Approximate values from a learned model for known or invented materials (not simulated directly).

triclinic SrPtF6 in #2, at 300 K
functional: ML-r2SCAN meta-GGA
lattice thermal conductivity κ_pure of isotopically pure material: 1.29 W/(m K)

orthorhombic Sc3Co5O12 in #21, temperature: 300
functional: ML-r2SCAN meta-GGA
directionally averaged lattice thermal conductivity κ_l at 300 K for a monoisotopic composition (Peierls–Boltzmann equation, r2SCAN): 17.7 W/(m K)

orthorhombic MnBeS2 in #31, at 300 K
functional: ML-r2SCAN meta-GGA
lattice thermal conductivity κ_pure of isotopically pure material: 16.8 W/(m K)

rhombohedral Mg2Sc3CrS8 in #166, at 300 K
functional: ML-r2SCAN+rVV10
lattice thermal conductivity κ_pure of isotopically pure material: 11.6 W/(m K)

monoclinic Ba3Sr2CaS6 in #8
functional: ML-r2SCAN+rVV10
directionally averaged lattice thermal conductivity κ_l at 300 K for a monoisotopic composition (Peierls–Boltzmann equation, r2SCAN): 4.3 W/(m K)

orthorhombic tribarium diantimonide (Ba3Sb2) in #62
functional: ML-r2SCAN+rVV10
directionally averaged lattice thermal conductivity κ_l at 300 K for a monoisotopic composition (Peierls–Boltzmann equation, r2SCAN): 0.82 W/(m K)

orthorhombic KSr2AtO6 in #19, at 300 K
functional: ML-r2SCAN meta-GGA
lattice thermal conductivity κ_pure of isotopically pure material: 1.34 W/(m K)

Al3SbP2O12 in Cmmm, temperature: 300
functional: ML-r2SCAN meta-GGA
directionally averaged lattice thermal conductivity κ_l at 300 K for a monoisotopic composition (Peierls–Boltzmann equation, r2SCAN): 27.7 W/(m K)